ML-DD-RSH-CAM gives a C dopant on an O site in SnCa2O4 in #138 (remark: further charges may be stable) an E(0/+1) - E_VBM of 4.2 eV. ML-DFT-HSE06 predicts that a C dopant on a N site in Li8N2Te in #109 (remark: further charges may be stable) has an E(0/+1) - E_VBM of 0.8 eV. ML-DFT-HSE06 predicts that a La dopant on a Ca site in CaF2 in #62 (remark: further charges may be stable) has an E(0/+1) - E_VBM of 8.6 eV. ML-r²SCAN with HSE06 band edges predicts that the As vacancy in TiBeAs2 in #122 (remark: further charges may be stable) has an E(0/+1) - E_VBM of 0.8 eV.